compound, space group, case, method, formation energy [eV]
Ba₃Sr₉TaRu₃O₂₄, "P2₁/c, monoclinic", "V(Sr)[0], Sr-rich growth conditions", ML-DFT-r2SCAN, 7.11